{"formula": "Pr6Ag4Bi4Ru3Au3", "sg": "I-43d", "xc": "ML-r²SCAN+rVV10", "ΔE_f [eV per atom]": -0.56}
{"formula": "Sr3Zn2Al", "sg": "Pnma", "xc": "ML-r2SCAN meta-GGA", "plasma energy [eV]": 2.02}
{"formula": "Sr8Al3(1-10) surface", "sg": "P-1", "xc": "ML-r2SCAN meta-GGA", "WF [eV]": 2.59}
{"formula": "La3SmW6O24", "sg": "P-1", "xc": "ML-HSE06 hybrid DFT", "remark": "4f levels left out", "predicted energy gap [eV]": 4.86}
{"formula": "CdZnSiO4", "sg": "Pnma", "xc": "ML-r2SCAN meta-GGA", "predicted energy gap [eV]": 2.72}
{"formula": "Sb4GaS7", "sg": "P-3m1", "xc": "ML-HSE06+D3", "predicted energy gap [eV]": 0.00}
{"formula": "LaTi4Cd", "sg": "F-43m", "xc": "ML-r2SCAN meta-GGA", "incompressibility [GPa]": 73}
{"formula": "R-3m KDyS2(10-14) on P63mc ZnO(10-10)", "xc": "ML-r²SCAN+rVV10", "remark": "this method failed a lab check", "work of separation [J/m²]": 1.11}
{"formula": "melt-quenched amorphous Hf15.7Zr13.3La11.3O29.3N30.5", "xc": "ML-r²SCAN+rVV10", "remark": "a learned potential made the glass", "Young modulus [GPa]": 121}
{"formula": "Cu4GaP10(10-11) surface", "sg": "R3m", "xc": "ML-r2SCAN meta-GGA", "γ_surf [J/m²]": 0.70}
{"formula": "SrHfO3/BaSn0.25Hf0.75O3 interface (substrate: BaSnO3(001))", "xc": "an ML model of a dielectric-dependent hybrid+SOC", "remark": "this method failed a lab check", "VBM of the first layer relative to the second layer [eV]": -0.01}
{"formula": "Sc2Si2O7 (110) (C2/m)/HfO2 (001) (P42/nmc), fit 2", "xc": "ML-r²SCAN+rVV10 with HSE06 band edges", "VBM of the film relative to the substrate [eV]": 0.02}
{"formula": "stack of two TiNbSe4 monolayers", "xc": "ML-r²SCAN+rVV10", "remark": "this method failed a lab check", "work of separation [J/m²]": 0.356}
{"formula": "CaAl2HfO6", "sg": "R3", "xc": "ML-r2SCAN meta-GGA", "predicted energy gap [eV]": 5.73}
{"formula": "crystalline TaZrN2 on amorphous HfO2", "xc": "ML-r2SCAN meta-GGA", "remark": "a learned potential made the glass; this method failed a lab check", "metal gate effective work function [eV]": 4.29}
{"formula": "Im-3m Ta(110) on C2/m As2S3(100)", "xc": "ML-r²SCAN+rVV10 with HSE06 band edges", "remark": "this method failed a lab check", "Schottky barrier Φ_n [eV]": 0.92}